K3CuP2S7(112) slab (P-1), from the bulk band edges | ML-r²SCAN+rVV10 | IP: 4.77 eV
Lu2GeO5(112) slab (I4/mmm), from the bulk band edges | ML-r2SCAN | IP: 6.20 eV
Li2HgO2(100) slab (I4/mmm), from the bulk band edges | ML-HSE06 | IP: 6.03 eV
LiHg2BS4(010) slab (Pmn2_1), from the bulk band edges | ML-HSE06 | IP: 6.59 eV
HgP2(010) slab (P-1), from the bulk band edges | ML-r2SCAN | IP: 4.80 eV
Mg2Si2AsSb3(30-1) slab (C2), from the bulk band edges | ML-HSE06 | IP: 5.13 eV
ScAl2N3(10-10) slab (P6_3mc), from the bulk band edges | ML-r2SCAN | IP: 4.86 eV
Na2BaSiS4(001) slab (I-42m), from the bulk band edges | ML-HSE06 | IP: 5.36 eV
SrMnPF(101) slab (P4/nmm), from the bulk band edges | ML-HSE06 | IP: 4.38 eV
Ba2Sn(AsO4)2(10-17) slab (R-3m), from the bulk band edges | ML-r2SCAN | IP: 5.59 eV
CoCl2 (Pnnm), (010) surface, from the bulk band edges | ML-r²SCAN+U | IP: 7.66 eV
CoH16Si8O2Br2 (P-1), (010) surface, from the bulk band edges | ML-HSE06 | IP: 5.92 eV
BaMo8O14F12(210) slab (P2_13), from the bulk band edges | ML-r²SCAN+U | IP: 6.71 eV
Ca2SeS(10-13) slab (P6_3/mmc), from the bulk band edges | ML-r²SCAN+rVV10 | IP: 4.90 eV
Bi2O2(MoO3) (Aem2), (010)-oriented surface, from the bulk band edges | ML-r²SCAN+rVV10 | IP: 4.55 eV
IrSbP(001) slab (P2_1/c), from the bulk band edges | ML-HSE06 | IP: 5.17 eV
Ba4Ta2O9(20-21) slab (P-6), from the bulk band edges | ML-r2SCAN | IP: 4.54 eV
PrO(NO3) (Pcca), (101)-oriented surface, from the bulk band edges | ML-HSE06 (remark: 4f levels left out) | IP: 8.02 eV
Nb3N5(010) slab (P2_1), from the bulk band edges | ML-r2SCAN | IP: 5.77 eV
Mg2Zn4Hg4Sb2Te10Se3(001) slab (P-1), from the bulk band edges | ML-HSE06 | IP: 5.47 eV
Sr(H2PO3)2·H2O(010) slab (P-1), from the bulk band edges | ML-HSE06 | IP: 8.41 eV
BaSn2Te3(100) slab (Pmc2_1), from the bulk band edges | ML-HSE06 | IP: 4.43 eV
Rb3BAsP (Cc), (010) surface, from the bulk band edges | ML-HSE06 | IP: 2.79 eV
Ca3Sc2O6(101) slab (I4/mmm), from the bulk band edges | ML-r2SCAN | IP: 4.72 eV